Estimated by a model fitted to DFT

P3̄m1 MgCl₂(0001) with a P6₃mc AlN(0001)A overlayer by ML-predicted r²SCAN+rVV10 => work of separation 0.28 J/m²
P63/mmc BN(0001) on P63/mmc AgCoO2(0001) by ML-predicted r²SCAN+rVV10 => work of separation 0.39 J/m²
P2₁/c Co₂Al₉(001) with an I4₁/amd WB(001) overlayer by ML-predicted r²SCAN+rVV10 => work of separation 4.13 J/m²
Pnma SrCO₃(001) with a Pnma Nb₂C(201) overlayer by ML-predicted r²SCAN+rVV10 (remark: this method failed a lab check: work of separation) => work of separation 1.47 J/m²
Pm3̄m SrHg(100) with a P6/mmm YbSi₂(112̄1) overlayer by ML-predicted r²SCAN+rVV10 => work of separation 1.7 J/m²
P63/mcm Ti5Si3(0001) on P63/mmc SrAgP(0001) by ML-predicted r²SCAN+rVV10 (remark: this method failed a lab check: work of separation) => work of separation 2.46 J/m²
NiAl(110) on Al2O3(11−20) (corundum structure) by ML-predicted r²SCAN+rVV10 (remark: this method failed a lab check: a work of adhesion's change between two substrates) => work of separation 1.8 J/m²
P63/mcm Zr5Ge3(10-10) on Pm-3m ZrRh3(100) by ML-predicted r²SCAN+rVV10 => work of separation 4.93 J/m²
R-3m TlBiTe2(01-12) on R-3m MgB9N(0001) by ML-predicted r²SCAN+rVV10 => work of separation 1.06 J/m²
P3₁12 V₆C₅(0001) with a Cmcm ZrSi₂(010) overlayer by ML-predicted r²SCAN+rVV10 => work of separation 4.5 J/m²
Fm-3m YH2(111) on P-6m2 LiPd(0001) by ML-predicted r²SCAN+rVV10 => work of separation 2.54 J/m²
Fd-3m YNi2(110) on F-43m BAs(110) by ML-predicted r²SCAN+rVV10 (remark: this method failed a lab check: work of separation) => work of separation 3.17 J/m²